Properties predicted by machine learning:

amorphous Ta₀.₆Hf₀.₁₆La₀.₁₄Bi₀.₁O₂.₁₈ | ML-r²SCAN with HSE06's shift (remark: a learned potential made the glass; this method failed a lab check) | estimated Tauc gap: 4.6 eV
orthorhombic CsYMnSe₃ (Cmcm), (010) facet, from the bulk band edges | ML-r²SCAN | ionization energy: 3.0 eV
monoclinic Ba₂PtP₃ (P2₁/c), interchange of one Ba atom and one Pt atom, charge: 0 | ML-r²SCAN | energy to exchange two nearby atoms: 4.4 eV
Mg8Cd3ZnS12 (P1), (-314) surface | ML-r²SCAN | ionization energy: 6.6 eV
tetragonal Dy₂ReB₂ (P4/mbm), (101) facet | ML-GGA-PBEsol | surface energy: 1.7 J/m2
largely disordered Nb3Pt on amorphous Al2O3 with 4.5 O/nm² between them | ML-r²SCAN (remark: a learned potential made the glass) | unrelaxed work of separation: 2.7 J/m²
rhombohedral GaH₃ (R3̄c) | ML-r²SCAN (remark: without LO-TO splitting) | top optical phonon: 2084 cm-1
BaCoTe3 (Pnma), neutral Ba vacancy, Ba-rich | ML-r²SCAN | defect formation energy: 4.8 eV
ZrZn electrode on a-HfO₂ | ML-r²SCAN (remark: a learned potential made the glass) | unrelaxed work of separation: 2.8 J/m²
amorphous Si₀.₅₉Al₀.₂₂Sr₀.₁₉O₁.₇ | ML-r²SCAN (remark: a learned potential made the glass) | formation energy: -3.1 eV/atom
junction between AlSb₀.₀₆₂₅As₀.₉₃₇₅ and Al₀.₅₆₂₅In₀.₄₃₇₅As, (001) orientation, at the in-plane lattice constant of GaAs | ML-HSE06 + SOC (remark: this method failed a lab check) | hole barrier from the first layer into the second: -0.2 eV
hexagonal Hf₃O (P6₂22), (202̄1) facet | ML-r²SCAN | work function: 3.5 eV
RbAuTe (Pmma), (001) surface | ML-r²SCAN | ionization energy: 3.9 eV
tetragonal RuPd₅Se (P4/mmm) | ML-r²SCAN | shear modulus: 49 GPa
junction between In₀.₁₂₅Al₀.₈₇₅As₀.₃₇₅Sb₀.₆₂₅ and MgSe₀.₇₅S₀.₂₅, (001) orientation, at the in-plane lattice constant of GaAs₀.₁₂₅Sb₀.₈₇₅ | ML-HSE06 + SOC (remark: this method failed a lab check) | hole barrier from the first layer into the second: 2.1 eV
monoclinic GaCo₂SiNi₆Pd₆ (P2/m) | ML-GGA-PBEsol | estimated band gap: 0.0 eV
crystalline AlTiC₂ electrode on a-ZrO₂ | ML-r²SCAN (remark: a learned potential made the glass) | unrelaxed work of separation: 3.7 J/m²
ZnSb2O4 (P42/mbc), Co on Zn's site | ML-r²SCAN with HSE06 band edges (remark: further charges may be stable) | transition level above valence band (+1/0): 1.1 eV
monoclinic Fe₄S(S₂) (C2/m) | ML-r²SCAN | estimated band gap: 0.0 eV
orthorhombic DyFeB₄ (Cmmm), neutral missing boron atom, B-rich regime | ML-r²SCAN | defect formation energy: 2.3 eV
CuAu (101)/hafnium oxide (101) (tetragonal zirconia type) interface | ML-r²SCAN+rVV10 with HSE06 band edges | electron barrier: 2.5 eV
orthorhombic ordered Ba₀.₅Ca₀.₅SnO₃ (Pmn2₁) | ML-HSE06 | electronic permittivity: 3.9
monolayer zirconium nitride chloride/titanium ditelluride | ML-r²SCAN+rVV10 with HSE06 band edges (remark: this method failed a lab check) | electron barrier: 0.4 eV
KTbTe2 (R-3m), (0001) surface | an ML model of the study of adsorption in HSE06+D4 (starting from r²SCAN+rVV10's structures) | adsorption energy of CO by HSE06+D4: -0.3 eV
AlInNiTe2S2 (I4mm) | ML-r²SCAN (remark: without LO-TO splitting) | top optical phonon: 448 cm-1
rhombohedral Ga₁₃Al₁₄Ge₂P₂₇ (R3) | ML-HSEsol | estimated band gap: 1.4 eV
P63/mmc Mo2GaC(0001) on C2/m BaBiO3(111) | ML-r²SCAN+rVV10 with HSE06 band edges (remark: this method failed a lab check) | electron barrier: -0.3 eV
monolayer molybdenum ditelluride/Ti₂CCl₂ | ML-r²SCAN+rVV10 with HSE06 band edges (remark: this method failed a lab check) | electron barrier: 1.0 eV
KCe2CuSe4 (Cmcm), (010) surface | ML-r²SCAN | surface energy: 0.4 J/m2
orthorhombic Y₂InGeAg (Imm2) | ML-r²SCAN | estimated band gap: 0.0 eV
Zr2Pd on 6H-SiC(0001) | ML-r²SCAN with HSE06 band edges (remark: this method failed a lab check) | electron barrier: 0.9 eV
Cu2HgGeTeS3 (P1) | ML-r²SCANh | electronic permittivity: 10